Approximate values from a learned model for known or invented materials (not first-principles results).

According to ML-r2SCAN meta-GGA, Sr3Nb16O23 [Cmmm, orthorhombic] (remark: without LO-TO splitting) has a highest phonon wavenumber at q = 0 (without LO–TO splitting) of 692 cm-1.